Machine-learning estimates for known or invented materials (not simulated directly):

gold thallium phosphide Au₄TlP₁₀ (space group R3m); ML-DFT-r2SCAN; vibrational free energy F_vib at T = 298 K -10 meV per atom